Output of a DFT surrogate for materials that may not exist (not first-principles results):

When C on the P site (CP) in monoclinic Zn2Ge2As3P [C2] (growth conditions most conducive to defect formation) is calculated with ML-r2SCAN with HSE06 band edges (remark: further charges may be stable), the formation energy ΔE_f with the Fermi level at the center of the bandgap is 1.77 eV.
We ran ML-r2SCAN+rVV10 with HSE06 band edges on H at an interstitial site (H_{i}) in rhombohedral RbDyS2 [R-3m] (growth conditions most conducive to defect formation) (remark: further charges may be stable) and found that its formation energy ΔE_f with the Fermi level at the center of the bandgap is 1.71 eV.
When antisite Te on the In sublattice (TeIn) in monoclinic Mg2In2Te5 [C2] (growth conditions most conducive to defect formation) is calculated with ML-r2SCAN+rVV10 with HSE06 band edges (remark: further charges may be stable), the formation energy ΔE_f with the Fermi level at the center of the bandgap is 1.41 eV.
We ran an ML model of the study of a defect (r2SCAN, against HSE06's band edges) on F at an interstitial site (F_{i}) in orthorhombic YMgScO4 [Pnma] (remark: further charges may be stable) and found that its ΔH_f of the defect at E_F = E_VBM + E_g/2 in its most favorable growth limit is 1.26 eV.
We ran ML-r2SCAN with HSE06 band edges on antisite Zn on the S sublattice (ZnS) in orthorhombic Zn4OS3 [Pnma] (growth conditions most conducive to defect formation) (remark: further charges may be stable) and found that its formation energy ΔE_f with the Fermi level at the center of the bandgap is 1.76 eV.
When antisite Sr on the Cd sublattice (SrCd) in orthorhombic Sr2CdP2 [Ibam] (growth conditions most conducive to defect formation) is calculated with ML-r2SCAN+rVV10 with HSE06 band edges (remark: further charges may be stable), the formation energy ΔE_f with the Fermi level at the center of the bandgap is 1.18 eV.
We ran an ML model of the study of a defect (r2SCAN, against HSE06's band edges) on Sb on the Ge site (SbGe) in orthorhombic Ti3GeO8 [C222] (remark: further charges may be stable) and found that its ΔH_f of the defect at E_F = E_VBM + E_g/2 in its most favorable growth limit is -1.08 eV.
We ran ML-r2SCAN with HSE06 band edges on Sb on the O site (SbO) in ordered inverse spinel Zn2TiO4 (growth conditions most conducive to defect formation) (remark: further charges may be stable) and found that its formation energy ΔE_f with the Fermi level at the center of the bandgap is 2.78 eV.
When an In interstitial (In_{i}) in trigonal InCrTeO6 [P321] (growth conditions most conducive to defect formation) is calculated with ML-r2SCAN with HSE06 band edges (remark: further charges may be stable), the formation energy ΔE_f with the Fermi level at the center of the bandgap is 3.34 eV.
When Li on Hg's site in HgGeBr6 [R-3m] (in the growth that favours it most) is calculated with ML-r2SCAN with HSE06 band edges (remark: further charges may be stable), the formation energy ΔE_f with the Fermi level at the center of the bandgap is 0.67 eV.
We ran ML-r2SCAN+rVV10 with HSE06 band edges on an In vacancy (VIn) in rhombohedral Li2Be9AlInTe19 [R-3] (growth conditions most conducive to defect formation) (remark: further charges may be stable) and found that its formation energy ΔE_f with the Fermi level at the center of the bandgap is 0.89 eV.
When As on Te's site in CdZnTe2 [R3m] is calculated with an ML model of the study of a defect (r2SCAN, against HSE06's band edges) (remark: further charges may be stable), the ΔH_f of the defect at E_F = E_VBM + E_g/2 in its most favorable growth limit is 0.22 eV.
When H at an interstitial site (H_{i}) in triclinic SrMg(GeO3)2 [P1] (growth conditions most conducive to defect formation) is calculated with ML-r2SCAN with HSE06 band edges (remark: further charges may be stable), the formation energy ΔE_f with the Fermi level at the center of the bandgap is 0.16 eV.
We ran ML-r2SCAN with HSE06 band edges on K on the Ba site (KBa) in orthorhombic BaNb2O6 [Pbam] (growth conditions most conducive to defect formation) (remark: further charges may be stable) and found that its formation energy ΔE_f with the Fermi level at the center of the bandgap is 0.21 eV.
When Ta on the Pd site (TaPd) in monoclinic Pd2CaSiSe2S2 [C2] is calculated with an ML model of the study of a defect (r2SCAN, against HSE06's band edges) (remark: further charges may be stable), the ΔH_f of the defect at E_F = E_VBM + E_g/2 in its most favorable growth limit is 3.26 eV.
We ran ML-r2SCAN+rVV10 with HSE06 band edges on Pr on Ga's site in Ag2GaAlSe4 [I-4] (in the growth that favours it most) (remark: further charges may be stable) and found that its formation energy ΔE_f with the Fermi level at the center of the bandgap is 1.54 eV.
When N on the Te site (NTe) in rhombohedral InGeTe3 [R-3] (growth conditions most conducive to defect formation) is calculated with ML-r2SCAN+rVV10 with HSE06 band edges (remark: further charges may be stable), the formation energy ΔE_f with the Fermi level at the center of the bandgap is 3.29 eV.
We ran ML-r2SCAN+rVV10 with HSE06 band edges on N on Te's site in BaAgTeF [P4/nmm] (in the growth that favours it most) (remark: further charges may be stable) and found that its formation energy ΔE_f with the Fermi level at the center of the bandgap is 4.29 eV.
When Li on the Mg site (LiMg) in trigonal CaMg5Bi4 [P-3m1] (growth conditions most conducive to defect formation) is calculated with ML-r2SCAN+rVV10 with HSE06 band edges (remark: further charges may be stable), the formation energy ΔE_f with the Fermi level at the center of the bandgap is -0.03 eV.
When Cl on the F site (ClF) in tetragonal SrF2 [P42/mnm] (growth conditions most conducive to defect formation) is calculated with ML-r2SCAN with HSE06 band edges (remark: further charges may be stable), the formation energy ΔE_f with the Fermi level at the center of the bandgap is 0.72 eV.
When Sb on Se's site in AgCdInSe3 [Cm] (in the growth that favours it most) is calculated with ML-r2SCAN+rVV10 with HSE06 band edges (remark: further charges may be stable), the formation energy ΔE_f with the Fermi level at the center of the bandgap is 1.32 eV.
We ran ML-r2SCAN with HSE06 band edges on Zr on the Y site (ZrY) in tetragonal YZnAsO [P4/nmm] (growth conditions most conducive to defect formation) (remark: further charges may be stable) and found that its formation energy ΔE_f with the Fermi level at the center of the bandgap is 0.84 eV.
When N on S's site in NiGa2S4 [C2] (in the growth that favours it most) is calculated with ML-r2SCAN with HSE06 band edges (remark: further charges may be stable), the formation energy ΔE_f with the Fermi level at the center of the bandgap is 2.03 eV.
When H at an interstitial site (H_{i}) in monoclinic Sr2HfTiO6 [P21/c] is calculated with an ML model of the study of a defect (r2SCAN, against HSE06's band edges) (remark: further charges may be stable), the ΔH_f of the defect at E_F = E_VBM + E_g/2 in its most favorable growth limit is 0.49 eV.
We ran ML-r2SCAN+rVV10 with HSE06 band edges on a S vacancy (VS) in monoclinic Ca8As2S5 [C2/m] (growth conditions most conducive to defect formation) (remark: further charges may be stable) and found that its formation energy ΔE_f with the Fermi level at the center of the bandgap is 0.66 eV.
When Cd on the Si site (CdSi) in hexagonal SiC [P63mc] is calculated with an ML model of the study of a defect (r2SCAN, against HSE06's band edges) (remark: further charges may be stable), the ΔH_f of the defect at E_F = E_VBM + E_g/2 in its most favorable growth limit is 5.53 eV.
We ran an ML model of the study of a defect (r2SCAN+rVV10, against HSE06's band edges, with one trapped carrier's self-interaction removed) on Li on Cd's site in CdAlAsSe [R3m] (remark: further charges may be stable) and found that its ΔH_f of the defect at E_F = E_VBM + E_g/2 in its most favorable growth limit is 0.50 eV.
We ran ML-r2SCAN with HSE06 band edges on Mg on the La site (MgLa) in trigonal La2O2S [P-3m1] (growth conditions most conducive to defect formation) (remark: further charges may be stable) and found that its formation energy ΔE_f with the Fermi level at the center of the bandgap is 1.25 eV.
We ran ML-r2SCAN with HSE06 band edges on Si vacancy in Cs2Ca4SiAs2 [P-3m1] (in the growth that favours it most) (remark: further charges may be stable) and found that its formation energy ΔE_f with the Fermi level at the center of the bandgap is 0.92 eV.
When Ho on the Y site (HoY) in orthorhombic Y2TiO5 [Pnma] (growth conditions most conducive to defect formation) is calculated with ML-r2SCAN with HSE06 band edges (remark: further charges may be stable), the formation energy ΔE_f with the Fermi level at the center of the bandgap is 0.09 eV.
We ran an ML model of the study of a defect (r2SCAN, against HSE06's band edges) on Pt on the Ta site (PtTa) in rhombohedral Li7TaO6 [R3] (remark: further charges may be stable) and found that its ΔH_f of the defect at E_F = E_VBM + E_g/2 in its most favorable growth limit is 0.17 eV.
When Dy on Ba's site in BaZrO3 [R-3m] (in the growth that favours it most) is calculated with ML-r2SCAN with HSE06 band edges (remark: further charges may be stable), the formation energy ΔE_f with the Fermi level at the center of the bandgap is -0.27 eV.